Machine-learning estimates, not calculations

Task: estimate the surrogate r2SCAN+rVV10 result for Fm-3m SrF<sub>2</sub>(111) deposited on R-3m Ba<sub>2</sub>PCl(0001).
Answer: work of separation 0.2 J/m²

Q: What does surrogate r2SCAN+rVV10 give for R-3m RbDyS<sub>2</sub>(0001) deposited on I4/m Ga<sub>2</sub>Te<sub>5</sub>(100)?
A: The work of separation is 0.33 J/m².

Task: estimate the surrogate r2SCAN+rVV10 result for F-43m CdSe(100) deposited on I4/mmm Ba<sub>2</sub>PbO<sub>4</sub>(001).
Answer: work of separation 0.81 J/m²

Q: What does surrogate r2SCAN+rVV10 give for Pnma MgB<sub>4</sub>(001) deposited on I-42d MgGeAs<sub>2</sub>(110)?
A: The work of separation is 1.6 J/m².

Task: estimate the surrogate r2SCAN+rVV10 result for Fm-3m Li<sub>2</sub>S(111) deposited on Fm-3m HfO<sub>2</sub>(111).
Answer: work of separation 0.45 J/m²

Q: What does surrogate r2SCAN+rVV10 give for Pm-3m TmTl(111) deposited on R-3m Bi<sub>2</sub>GeTe<sub>4</sub>(0001) (remark: this method failed a lab check: work of separation)?
A: The work of separation is 1.82 J/m².

Q: What does surrogate r2SCAN+rVV10 give for P213 PtAl(100) on Fm-3m Pb(110)?
A: The work of separation is 1.62 J/m².

Q: What does surrogate r2SCAN+rVV10 give for Al(001)/In<sub>2</sub>O<sub>3</sub>(110) (bixbyite structure) (remark: this method failed a lab check: a work of adhesion's change between two substrates)?
A: The work of separation is 2.19 J/m².

Q: What does surrogate r2SCAN+rVV10 give for Fm-3m NdSe(100) on Fm-3m NbN(100)?
A: The work of separation is 1.33 J/m².

Q: What does surrogate r2SCAN+rVV10 give for I-4 Ni<sub>3</sub>P(100) deposited on Pm-3m PrMg(100)?
A: The work of separation is 3.42 J/m².

Task: estimate the surrogate r2SCAN+rVV10 result for Im-3m Nb(100) on R-3c Al2O3(01-12) (remark: this method failed a lab check: work of separation).
Answer: work of separation 1.73 J/m²

Q: What does surrogate r2SCAN+rVV10 give for P4/mcc TaTe<sub>4</sub>(100) deposited on P6<sub>3</sub>/mmc AuSn(10-11)?
A: The work of separation is 0.76 J/m².

Q: What does surrogate r2SCAN+rVV10 give for Fm-3m PbSe(111) deposited on P-6m2 GaSe(0001)?
A: The work of separation is 0.21 J/m².

Task: estimate the surrogate r2SCAN+rVV10 result for Pm-3m TbHg(110) deposited on R-3c LaCuO<sub>3</sub>(10-14).
Answer: work of separation 4.6 J/m²

Task: estimate the surrogate r2SCAN+rVV10 result for Fm-3m NbC(100) on Pm-3m CsPbF3(110) (remark: this method failed a lab check: work of separation).
Answer: work of separation 0.75 J/m²

Task: estimate the surrogate r2SCAN+rVV10 result for P2<sub>1</sub>3 RhSi(111) deposited on P6<sub>3</sub>22 Ni<sub>3</sub>N(0001).
Answer: work of separation 3.92 J/m²

Q: What does surrogate r2SCAN+rVV10 give for Cmcm CaSO<sub>4</sub>(100) deposited on P4<sub>2</sub>/mnm MgF<sub>2</sub>(110)?
A: The work of separation is 1.1 J/m².

Q: What does surrogate r2SCAN+rVV10 give for TiAl(101) on Mo-ended Mo3Si(110) (A15 structure) (remark: this method has passed no lab check, and failed one on pairs that react)?
A: The work of separation is 4.19 J/m².

Q: What does surrogate r2SCAN+rVV10 give for P2<sub>1</sub>/m ZrSe<sub>3</sub>(001) deposited on I4/mmm Bi<sub>2</sub>O<sub>2</sub>Se(103)?
A: The work of separation is 0.36 J/m².

Q: What does surrogate r2SCAN+rVV10 give for Fm-3m Au(110) deposited on Pnma PtGe(001)?
A: The work of separation is 2.16 J/m².

Task: estimate the surrogate r2SCAN+rVV10 result for P63/mmc Re(10-11) on P63/mmc V2AlC(0001).
Answer: work of separation 6.42 J/m²

Q: What does surrogate r2SCAN+rVV10 give for Pnma TlAgTe(001) deposited on Fd-3m C(111)?
A: The work of separation is 1.53 J/m².

Task: estimate the surrogate r2SCAN+rVV10 result for Im-3m Nb(100) on I4/mmm SnF4(001) (remark: this method failed a lab check: work of separation).
Answer: work of separation 2.89 J/m²

Task: estimate the surrogate r2SCAN+rVV10 result for Pnma YF<sub>3</sub>(010) deposited on F-43m AlSb(110).
Answer: work of separation 0.5 J/m²